Rough figures, taken from calculations and perturbed at random.

In the case of Se_Si in the film at the a-Ti0.50Si0.50/Si interface (wide sample 9, site 8, coordination: 5 Ti, 3 Si), the segregation energy relative to the bulk from approximate HSE06 with spin–orbit coupling is -1.53 eV.
The binding energy for Ti_Hf^{-1} + H_i^{+1} -> (Ti_Hf–H_i)^{0} (> 0 is attractive) that approximate r2SCAN assigns to a titanium–hydrogen defect pair (Ti_Hf–H_i) in hafnium oxide (HfO2) (Pca21, No. 29) is about 0.38 eV.
Approximate r2SCAN+rVV10 with HSE06 band edges puts the ΔEc (MoTeS relative to ZrS2) for MoTeS on ZrS2 at 0.36 eV.
Question: For Sn migration by the vacancy mechanism in Co (P63/mmc, hcp, on Co's site, paired with a vacancy of Co), what is the Em (3D) in approximate r2SCAN? Answer: about 0.72 eV.
Based on approximate r2SCAN, the segregation energy from bulk In0.5Al0.5P for Sn in place of Al, Ga or In at the interface of In0.5Al0.5P on In0.5Ga0.5P(001) (0.78×10¹⁴ per cm²) is estimated at about -0.12 eV.
Note on a titanium–hydrogen defect pair (Ti_Al–H_i) in sapphire (alumina): binding energy for neutral defects (> 0 is attractive) with approximate HSE06 is 2.1 eV.
For Cmc21 Si2N2O(100) on I4/mmm RbAgO(101), the approximate r2SCAN+rVV10 with HSE06 band edges ΔEc (Si2N2O relative to RbAgO) is about 1.0 eV.
